Machine-learning estimates, not calculations

Calculations on a complex of a Cd atom occupying a Zr lattice site and a Ti atom occupying a Hf lattice site in HZO (HfZrO₄) (space group No. 7) (ordered alloy) with surrogate HSE06 yield a pair binding energy (Fermi level at the host's own trapped hole's level, > 0 is attractive) of 0.19 eV.
Calculations on a complex of an Al atom occupying a Si lattice site and a Fe atom occupying a Si lattice site in sinoite (disilicon dinitride oxide) with surrogate HSE06 yield a pair binding energy (Al_Si′ + Fe_Si′ ⇌ (Al_Si–Fe_Si)′′, > 0 is attractive) of -0.65 eV.
Calculations on a complex of a Na atom occupying a Be lattice site and a Fe interstitial in wurtzite beryllium oxide with ML-estimated HSE06 yield a pair binding energy (Na_Be′ + Feᵢ• ⇌ (Na_Be–Feᵢ)×, > 0 is attractive) of 1.1 eV.
Calculations on Ta on Sn's site next to interstitial Be in rutile SnO2 (space group P42/mnm) with ML-HSE06 yield a pair binding energy (Ta_Sn• + Beᵢ•• + 2 e⁻ ⇌ (Ta_Sn–Beᵢ)•, > 0 is attractive) of -0.47 eV.
With ML-HSE06, we obtain for As on Si's site next to F on Si's site in diamond cubic Si (space group Fd-3m) a pair binding energy (As_Si• + F_Si• ⇌ (As_Si–F_Si)••, > 0 is attractive) of 0.73 eV.
Calculations on a complex of a La atom occupying a Zn lattice site and a Be interstitial in B4 zinc oxide with ML-estimated HSE06 yield a pair binding energy (neutral defects, > 0 is attractive) of -0.4 eV.
Calculations on a complex of a Te atom occupying an O lattice site and a Zn atom occupying a Ge lattice site in rutile germanium dioxide with ML-estimated HSE06 yield a pair binding energy (Te_O•••• + Zn_Ge× ⇌ (Te_O–Zn_Ge)••••, > 0 is attractive) of 4.04 eV.
Calculations on a complex of a Se atom occupying a N lattice site and a Ti atom occupying an Al lattice site in w-aluminum nitride with ML-estimated HSE06 yield a pair binding energy (p-type limit, EF = Ev, > 0 is attractive) of -0.49 eV.